Surrogate-model predictions for real and hypothetical materials:

- Ga3AlP4 (space group P-43m), Si on Ga's site: ML-HSE06 (remark: further charges may be stable) E(1+/0) - E_VBM 2.25 eV
- MgSn2O5 (space group Cmcm), Nb on Sn's site: ML-HSE06 (remark: further charges may be stable) E(1+/0) - E_VBM 3.40 eV
- Zn3TcTe4 (space group P-43m), interstitial Zn: ML-HSE06 (remark: further charges may be stable) E(1+/0) - E_VBM 0.90 eV
- NaSbS2 (sodium antimony disulfide) (space group R3), sulfur vacancy: ML-DD-RSH-CAM (remark: further charges may be stable) E(1+/0) - E_VBM 1.08 eV
- In2AlSb3 (space group I-4m2), native indium interstitial: ML-HSE06 (remark: further charges may be stable) E(1+/0) - E_VBM 0.95 eV
- Ga2GeO5 (space group Cmcm), Mg on Ga's site: ML-DD-RSH-CAM (remark: further charges may be stable) E(1+/0) - E_VBM 1.22 eV
- MgPt2S3 (space group P4_12_12), vanadium dopant on a platinum site: ML-HSE06 (remark: further charges may be stable) E(1+/0) - E_VBM 0.55 eV
- MgZrO3 (magnesium zirconate) (space group Pnma), zirconium-on-magnesium antisite: ML-HSE06 (remark: further charges may be stable) E(1+/0) - E_VBM 5.11 eV